A fitted model's guesses for known or invented materials (not first-principles results)

ML-r²SCAN run on U2Zn2Ga intermetallic (space group Cmmm, No. 65) finished: Poisson coefficient = 0.267
ML-r²SCAN run on YPdSe (yttrium palladium selenide) (space group P63/mmc, No. 194) finished: Poisson coefficient = 0.355
ML-r2SCAN+rVV10 run on Al2MgTe2Se2 (space group C2, No. 5) finished: Poisson coefficient = 0.274
ML-r²SCAN run on HfZr9Si2 (space group P4/mmm) finished: Poisson coefficient = 0.312
ML-r2SCAN+rVV10 run on TiMn7Nb2Se12 (titanium manganese niobium selenide) (space group P4mm, No. 99) finished: Poisson coefficient = 0.290
ML-r²SCAN run on Ti6SiP2 (space group P-62m) finished: Poisson coefficient = 0.251
ML-r²SCAN run on MgZrGe3 (space group Cmcm) finished: Poisson coefficient = 0.306
ML-r²SCAN run on V4W3Ru2 intermetallic (space group P-3m1, No. 164) finished: Poisson coefficient = 0.302
ML-r²SCAN run on Y2Ga3Si (yttrium gallium silicide) (space group Pmm2, No. 25) finished: Poisson coefficient = 0.205
ML-r2SCAN+rVV10 run on CuPb2Te4 (copper lead telluride) (space group P-1, No. 2) finished: Poisson coefficient = 0.323
ML-r2SCAN+rVV10 run on Ca3AlAs3 (calcium aluminum arsenide) (space group Pnma, No. 62) finished: Poisson coefficient = 0.235
ML-r2SCAN+U run on MnFe3Si2P6O24 (space group R3, No. 146) finished: Poisson coefficient = 0.313
ML-r²SCAN run on Mg4PtAg3 intermetallic (space group P4/mmm, No. 123) finished: Poisson coefficient = 0.323
ML-r²SCAN run on holmium orthoarsenate (space group C2/c, No. 15) finished: Poisson coefficient = 0.287
ML-r²SCAN run on Ba9In9WN17 (barium indium tungsten nitride) (space group P-1, No. 2) finished: Poisson coefficient = 0.307
ML-r²SCAN run on C20H8Br2O2 (space group P21/c, No. 14) finished: Poisson coefficient = 0.297
ML-r²SCAN run on Ca3BCNCl2 (space group Pnma) finished: Poisson coefficient = 0.301
ML-r²SCAN run on MnRh4AuGa2 intermetallic (space group P4/mmm, No. 123) finished: Poisson coefficient = 0.343
ML-r2SCAN+rVV10 run on ZnTeN2 (space group I-42d, No. 122) finished: Poisson coefficient = 0.298
ML-r2SCAN+rVV10 run on Sn3SbAs2 (space group Fmm2) finished: Poisson coefficient = 0.272
ML-r²SCAN run on MoScRh2 (space group P4/mmm) finished: Poisson coefficient = 0.303
ML-r²SCAN run on Y7Al2Te2 (yttrium aluminum telluride) (space group Imm2, No. 44) finished: Poisson coefficient = 0.260
ML-r²SCAN run on TmNiMg intermetallic (space group F-43m, No. 216) finished: Poisson coefficient = 0.350
ML-r²SCAN run on MnPd5Bi intermetallic (space group P4/mmm, No. 123) finished: Poisson coefficient = 0.342